Source of all values: a machine-learned model estimating the named method's output, not calculations or measurements. Some random noise has been added.

Our estimated r2SCAN meta-GGA estimate of the interfacial dopant segregation energy for gold at an interstitial site at the ErAu/SiGe(110) interface (remark: an idealized interface) is -3.5 eV.
Within estimated r2SCAN meta-GGA, the interface segregation energy (lowest-energy interface site minus semiconductor bulk site) for zinc occupying one Ge site located at the Ge(111)/PdSi (MnP type) boundary (remark: an idealized interface) comes to -1.4 eV.
Q: What is the estimated HSE06 hybrid DFT binding energy for neutral defects (energy released on pairing) for the Sr–Cl complex (Sr_Ga–Cl_P) in zinc blende GaP? A: 3.6 eV.
The table lists the estimated HSE06 hybrid DFT binding energy (neutral defects, > 0 is attractive) for a native nitrogen interstitial neighboring antimony replacing oxygen (N(i)–Sb(O)) in Si2N2O (disilicon dinitride oxide) (Cmc21, orthorhombic) as 3.7 eV.
The relaxed work of separation that estimated r2SCAN meta-GGA assigns to the La(001)/anti-CdI2-type Nb2C(01-11) boundary decorated with 11.3 atoms of titanium per square nanometre (remark: not checked against measurements) is 2.1 J/m2.
Evaluating the E<sub>bind</sub> for neutral pair from neutral constituents (energy released on pairing) for interstitial F next to interstitial Fe in diamond-cubic Ge (Fd-3m) with estimated HSE06 hybrid DFT gives 1.0 eV.
For the segregation energy per dopant atom for ZrH (relaxed from COD 1540981) on Si(110) with one platinum atom in an interstitial position at the interface (remark: an idealized interface), the estimated r2SCAN meta-GGA value is -2.46 eV.
The table lists the estimated HSE06 hybrid DFT complex binding energy (neutral defects, positive means attraction) for the palladium-antimony pair (PdIn–SbO) in cubic indium(III) oxide as about 1.0 eV.
